Properties predicted by machine learning for possibly hypothetical materials:

With ML-HSE06, we obtain for the (10-14) surface plane of rubidium potassium silver phosphide Rb2KAg3P2 (space group R-3m, #166) (from the bulk band edges) an E_vac − E_VBM of 3.3 eV. With ML-r²SCAN, we obtain for ScTc (space group Imma) a bulk modulus B0 of 137 GPa. With ML-r2SCAN+U, we obtain for CuMnTeO6 (space group Pna2_1, #33) an E_form of -1.3 eV/atom. With ML-r2SCAN+rVV10 with HSE06 band edges, we obtain for a film of cubic cadmium sulfide (100) on germanium selenide (100) a valence-band offset (CdS minus GeSe) of -1.0 eV. Calculations on intermetallic La3SnAu3 (space group Pm-3m, #221) with ML-r²SCAN yield an E_form of -0.9 eV/atom. With ML-HSE06, we obtain for ScBi8AsSe4S10 (space group P4mm, #99) an estimated band gap of 0.8 eV. Calculations on a neutral Er vacancy in Er4Rh7P6 (space group Im-3m) (Er-rich) with ML-r²SCAN yield a defect formation enthalpy ΔHf of 4.0 eV. With ML-HSE06 on a learned potential's paths, we obtain for Ca migration by the vacancy mechanism in CaSiN2 (space group P212121) (charge: 2, path: the easiest) a migration energy barrier of 1.0 eV. Calculations on intermetallic Ni3Ir13 (space group P2/m, #10) with ML-r2SCAN, quasi-harmonic to first order yield an αV/3 at 300 K (r2SCAN) of 7 ×10⁻⁶ K⁻¹. Calculations on intermetallic Sc2PtGa8 (space group P4/mmm, #123) with ML-r²SCAN yield an E_form of -0.5 eV/atom. With ML-r²SCAN, we obtain for Tl2AgGa3Al4Se12 (space group P2_1, #4) an average LTC at 300 K excluding isotope scattering, from r2SCAN Boltzmann transport calculations of 0.4 W/(m·K). With ML-HSE06, we obtain for the (111) surface plane of barium magnesium tungsten oxide Ba2MgWO6 (space group Fm-3m, #225) (from the bulk band edges) an E_vac − E_VBM of 4.8 eV.